Estimates for ideal, clean interfaces

We ran ML-predicted r2SCAN+rVV10 on the tetragonal MnIr(110)/cubic K2O(110) interface (remark: this method failed a lab check: work of separation) and found that its W_sep is 1.59 J/m².
We ran ML-predicted r2SCAN+rVV10 on the tetragonal Ta5Ge3(110)/hexagonal Ti2AlN(0001) interface and found that its W_sep is 4.96 J/m².
When the tetragonal Ba2Nb5O9(001)/hexagonal WS2(0001) interface is calculated with ML-predicted r2SCAN+rVV10 (remark: this method failed a lab check: work of separation), the W_sep is 1.04 J/m².
We ran ML-predicted r2SCAN+rVV10 on the hexagonal YCu5(11-21)/orthorhombic BaAg2(011) interface and found that its W_sep is 1.75 J/m².